crystal; symmetry; method; 550 nm reflectance [%]
Ag3In4Ga; P4/mmm, #123; ML-r2SCAN meta-GGA; 84.3
Ti4CoCu; I422; ML-r2SCAN meta-GGA; 55.9